{"formula": "Th4C3", "sg": "Pm-3m, #221", "case": "(C_Th + Th_C) defect complex, charge: 0", "xc": "ML-r2SCAN", "antisite pair formation energy (nearby sites) [eV]": 7.82}
{"formula": "SbGaO3", "sg": "Pcca, #54", "case": "(Sb_Ga + Ga_Sb) defect complex, charge: 0", "xc": "ML-r2SCAN", "antisite pair formation energy (nearby sites) [eV]": 1.81}
{"formula": "Ir14V8Ti3", "sg": "Cmce, #64", "case": "one iridium and one vanadium atom with their lattice sites swapped, charge: 0", "xc": "ML-r2SCAN", "antisite pair formation energy (nearby sites) [eV]": 1.05}
{"formula": "La6AsO12", "sg": "R-3, #148", "case": "(As_La + La_As) defect complex, charge: 0", "xc": "ML-r2SCAN", "antisite pair formation energy (nearby sites) [eV]": 2.38}
{"formula": "PNH2F2", "sg": "P21/c", "case": "N and P on each other's sites, charge: 0", "xc": "ML-r2SCAN", "antisite pair formation energy (nearby sites) [eV]": 4.58}
{"formula": "Ni7PtSi8", "sg": "P-1", "case": "Ni and Pt on each other's sites, charge: 0", "xc": "ML-r2SCAN", "antisite pair formation energy (nearby sites) [eV]": -0.01}
{"formula": "In2IrMg6", "sg": "P-62m, #189", "case": "(Ir_In + In_Ir) defect complex, charge: 0", "xc": "ML-r2SCAN", "antisite pair formation energy (nearby sites) [eV]": 1.11}
{"formula": "PbZnB2O6", "sg": "P2/c, #13", "case": "(B_Pb + Pb_B) defect complex, charge: 0", "xc": "ML-r2SCAN", "antisite pair formation energy (nearby sites) [eV]": 3.02}